# Machine-learning estimates for materials that may not exist (not first-principles results)

Calculations on monolayer WSSe (Se side down) on Al(110) with ML-r²SCAN+rVV10 with HSE06 band edges (remark: this method failed a lab check) yield an n-SBH of 0.69 eV.
Calculations on the ZrSe₃ monolayer/TiSe₂ interface with ML-r²SCAN+rVV10 with HSE06 band edges (remark: this method failed a lab check) yield an n-SBH of 0.81 eV.
With ML-r²SCAN+rVV10 with HSE06 band edges, we obtain for monolayer arsenene on VTe2 (remark: this method failed a lab check) an n-SBH of 1.19 eV.
Calculations on the HfSe₂ monolayer/Pt₃Sn(111) interface with ML-r²SCAN+rVV10 with HSE06 band edges (remark: this method failed a lab check) yield an n-SBH of 0.32 eV.
With ML-r²SCAN+rVV10 with HSE06 band edges, we obtain for the GaSe monolayer/MoSi₂(110) interface (remark: this method failed a lab check) an n-SBH of 0.62 eV.
Calculations on the MoTe₂ monolayer/ZrN(100) interface with ML-r²SCAN+rVV10 with HSE06 band edges (remark: this method failed a lab check) yield an n-SBH of 0.40 eV.
With ML-r²SCAN+rVV10 with HSE06 band edges, we obtain for the PtSe₂ monolayer/Sn(101) interface (remark: this method failed a lab check) an n-SBH of 0.73 eV.
With ML-r²SCAN+rVV10 with HSE06 band edges, we obtain for the PbI₂ monolayer/HfN(100) interface (remark: this method failed a lab check) an n-SBH of 0.51 eV.
With ML-r²SCAN+rVV10 with HSE06 band edges, we obtain for monolayer GaS on TaSe2 (remark: this method failed a lab check) an n-SBH of 1.95 eV.
Calculations on the PdSe₂ monolayer/PtTe interface with ML-r²SCAN+rVV10 with HSE06 band edges (remark: this method failed a lab check) yield an n-SBH of 1.10 eV.
Calculations on the h-BN monolayer/Pd(100) interface with ML-r²SCAN+rVV10 with HSE06 band edges (remark: this method failed a lab check) yield an n-SBH of 2.88 eV.
With ML-r²SCAN+rVV10 with HSE06 band edges, we obtain for the ZrS₂ monolayer/Ag(111) interface (remark: this method failed a lab check) an n-SBH of 0.29 eV.
With ML-r²SCAN+rVV10 with HSE06 band edges, we obtain for monolayer BiOBr on 1T-TaSe2 (remark: this method failed a lab check) an n-SBH of 0.17 eV.
Calculations on the TiS₃ monolayer/1T-TaS₂ interface with ML-r²SCAN+rVV10 with HSE06 band edges (remark: this method failed a lab check) yield an n-SBH of 0.59 eV.
Calculations on the GaTe monolayer/NbS₂ interface with ML-r²SCAN+rVV10 with HSE06 band edges (remark: this method failed a lab check) yield an n-SBH of 1.80 eV.
Calculations on the WS₂ monolayer/In(001) interface with ML-r²SCAN+rVV10 with HSE06 band edges (remark: this method failed a lab check) yield an n-SBH of 0.48 eV.